Estimates from a network trained on simulations for materials that may not exist (not simulated directly)

ML-r2SCAN+rVV10 with HSE06 band edges run on KMgF3(100)/BAs(110) heterostructure finished: valence band discontinuity ΔE_v (positive if higher in the film) = -3.57 eV
ML-r2SCAN+rVV10 with HSE06 band edges run on BaMg2Bi2(0001)/Ga2AsP(100) [zincblende (110)] heterostructure, lattice match 2 finished: valence band discontinuity ΔE_v (positive if higher in the film) = 0.65 eV
ML-r2SCAN+rVV10 with HSE06 band edges run on Cmc21 Bi2SiO5(110) on P-3m1 CaMg2N2(10-11) finished: valence band discontinuity ΔE_v (positive if higher in the film) = -2.18 eV
ML-r2SCAN+rVV10 with HSE06 band edges run on BeAl2O4(101)/RuS2(100) heterostructure finished: valence band discontinuity ΔE_v (positive if higher in the film) = -2.25 eV
ML-r2SCAN+rVV10 with HSE06 band edges run on Ba4Ta2O9(10-10)/PrAlO3(11-20) heterostructure, lattice match 2 (remark: 4f levels left out) finished: valence band discontinuity ΔE_v (positive if higher in the film) = 1.27 eV
ML-r2SCAN+rVV10 with HSE06 band edges run on SrAgP(10-10)/KMgF3(100) heterostructure finished: valence band discontinuity ΔE_v (positive if higher in the film) = 6.37 eV
ML-r2SCAN+rVV10 with HSE06 band edges run on Rb2TeCl6(100)/RbLaO2(10-11) heterostructure, lattice match 2 finished: valence band discontinuity ΔE_v (positive if higher in the film) = -0.75 eV
ML-r2SCAN+rVV10 with HSE06 band edges run on I41/a SrWO4(001) on P42/nmc ZrO2(100) finished: valence band discontinuity ΔE_v (positive if higher in the film) = -0.95 eV